a cubic RuAl(100)/orthorhombic MoO3(100) Schottky contact was studied in ML-r2SCAN+rVV10 with HSE06 band edges (remark: this method failed a lab check), where its hole barrier equals 2.97 eV.

a fcc Ni(111)/hexagonal WSe2(0001) Schottky contact was studied in ML-r2SCAN+rVV10 with HSE06 band edges (remark: this method failed a lab check), where its hole barrier equals 0.78 eV.

P-62m TaN(11-20) on Fm-3m SrO(100) was studied in ML-r2SCAN+rVV10 with HSE06 band edges (remark: this method failed a lab check), where its hole barrier equals 0.92 eV.

a fcc Pt(100)/monoclinic V2O5(001) Schottky contact was studied in ML-r2SCAN+rVV10 with HSE06 band edges (remark: this method failed a lab check), where its hole barrier equals 2.53 eV.

Within ML-r2SCAN+rVV10 with HSE06 band edges, a cubic TbHg(110)/GeTh(11-20) (R3m) Schottky contact (remark: this method failed a lab check; 4f levels left out) is found to have a hole barrier of 0.45 eV.

a hexagonal NbSe2(0001)/cubic GaSb(100) Schottky contact was studied in ML-r2SCAN+rVV10 with HSE06 band edges (remark: this method failed a lab check), where its hole barrier equals -0.03 eV.

a cubic TiN(100)/hexagonal MgTe(10-10) Schottky contact was studied in ML-r2SCAN+rVV10 with HSE06 band edges (remark: this method failed a lab check), where its hole barrier equals 1.79 eV.

a cubic Fe(110)/monoclinic CuNbO3(111) Schottky contact, coincidence cell 3 was studied in ML-r2SCAN+rVV10 with HSE06 band edges (remark: this method failed a lab check), where its hole barrier equals 1.61 eV.

a bcc W(110)/orthorhombic Ba5Sb4(201) Schottky contact, coincidence cell 2 was studied in ML-r2SCAN+rVV10 with HSE06 band edges (remark: this method failed a lab check), where its hole barrier equals 0.49 eV.

Within ML-r2SCAN+rVV10 with HSE06 band edges, a fcc Pb(100)/orthorhombic Ca3AsN(100) Schottky contact (remark: this method failed a lab check) is found to have a hole barrier of 0.50 eV.

Within ML-r2SCAN+rVV10 with HSE06 band edges, an orthorhombic NbB(001)/orthorhombic Ag3AsS4(010) Schottky contact (remark: this method failed a lab check) is found to have a hole barrier of 0.88 eV.

Im-3m Mo(110) on I-42d CuAlSe2(110) was studied in ML-r2SCAN+rVV10 with HSE06 band edges (remark: this method failed a lab check), where its hole barrier equals 1.59 eV.

an antifluorite Rh2P(100)/chalcopyrite CuAlTe2(110) Schottky contact was studied in ML-r2SCAN+rVV10 with HSE06 band edges (remark: this method failed a lab check), where its hole barrier equals 0.69 eV.

a TaN(10-10) (P-62m)/rhombohedral Ge4As2Te7(0001) Schottky contact was studied in ML-r2SCAN+rVV10 with HSE06 band edges (remark: this method failed a lab check), where its hole barrier equals 0.15 eV.

Within ML-r2SCAN+rVV10 with HSE06 band edges, a tetragonal CoPt(001)/L-Mg2NF(001) Schottky contact (remark: this method failed a lab check) is found to have a hole barrier of 2.11 eV.

a trigonal Ti2O(01-11)/tetragonal ZnCN2(110) Schottky contact was studied in ML-r2SCAN+rVV10 with HSE06 band edges (remark: this method failed a lab check), where its hole barrier equals 2.93 eV.

a hexagonal TiB2(10-12)/orthorhombic Si2CN4(100) Schottky contact was studied in ML-r2SCAN+rVV10 with HSE06 band edges (remark: this method failed a lab check), where its hole barrier equals 3.02 eV.

Pm-3n Nb3Au(110) on R-3c LaAlO3(10-14), fit 2 was studied in ML-r2SCAN+rVV10 with HSE06 band edges (remark: this method failed a lab check), where its hole barrier equals 4.20 eV.

Within ML-r2SCAN+rVV10 with HSE06 band edges, a fcc Ni(111)/orthorhombic Sb2S3(100) Schottky contact (remark: this method failed a lab check) is found to have a hole barrier of 1.08 eV.

Pnnm CuSe2(010) on R-3 CaPtF6(01-12) was studied in ML-r2SCAN+rVV10 with HSE06 band edges (remark: this method failed a lab check), where its hole barrier equals 3.56 eV.

an α-Pt2Si(112)/hexagonal CaTa4O11(11-20) Schottky contact was studied in ML-r2SCAN+rVV10 with HSE06 band edges (remark: this method failed a lab check), where its hole barrier equals 3.39 eV.

a hexagonal Zn(0001)/rhombohedral RbSmS2(0001) Schottky contact was studied in ML-r2SCAN+rVV10 with HSE06 band edges (remark: this method failed a lab check; 4f levels left out), where its hole barrier equals 0.22 eV.

a fluorite-type NiSi2(111)/tetragonal SnF4(001) Schottky contact was studied in ML-r2SCAN+rVV10 with HSE06 band edges (remark: this method failed a lab check), where its hole barrier equals 5.56 eV.

Within ML-r2SCAN+rVV10 with HSE06 band edges, Fm-3m Al(111) on P2/c InTaO4(010) (remark: this method failed a lab check) is found to have a hole barrier of 4.41 eV.

a hexagonal Ti(0001)/tetragonal CaMoO4(101) Schottky contact was studied in ML-r2SCAN+rVV10 with HSE06 band edges (remark: this method failed a lab check), where its hole barrier equals 4.51 eV.

Within ML-r2SCAN+rVV10 with HSE06 band edges, a L12 VIr3(111)/tetragonal BaTiO3(100) Schottky contact (remark: this method failed a lab check) is found to have a hole barrier of 2.95 eV.

Within ML-r2SCAN+rVV10 with HSE06 band edges, Pnnm CuSe2(010) on R-3m Ca2PI(10-11) (remark: this method failed a lab check) is found to have a hole barrier of 0.47 eV.

Aem2 Ta3S2(010) on P-4m2 AlInP2(100) [zincblende (110)] was studied in ML-r2SCAN+rVV10 with HSE06 band edges (remark: this method failed a lab check), where its hole barrier equals 0.92 eV.

a cubic YZn(110)/tetragonal AgAlSe2(101) Schottky contact was studied in ML-r2SCAN+rVV10 with HSE06 band edges (remark: this method failed a lab check), where its hole barrier equals 1.89 eV.

a body-centered tetragonal In(101)/monoclinic Ga2O3(100) Schottky contact was studied in ML-r2SCAN+rVV10 with HSE06 band edges (remark: this method failed a lab check), where its hole barrier equals 4.00 eV.

Within ML-r2SCAN+rVV10 with HSE06 band edges, an AlB2-type YSi2(10-11)/orthorhombic Ca3VN3(001) Schottky contact (remark: this method failed a lab check) is found to have a hole barrier of 1.31 eV.

Within ML-r2SCAN+rVV10 with HSE06 band edges, an orthorhombic RuB2(001)/perovskite YScO3(100) Schottky contact (remark: this method failed a lab check) is found to have a hole barrier of 3.70 eV.